Estimated by a model fitted to DFT

ML-predicted HSE06 predicts that Ba on Hf's site next to W on Hf's site in HfZrO4 (Pc) (an ordered alloy) has a binding energy (positive if they attract) (Ba_Hf(-2) + W_Hf(+2) → Ba_Hf–W_Hf(0)) of 1.01 eV.